Estimated by a model fitted to DFT

Task: estimate the ML-HSE06 result for Re on Al's site next to interstitial Mn in wurtzite AlN (remark: shallow levels aren't counted).
Answer: +5/+4 transition level relative to the CBM (downward) 5.56 eV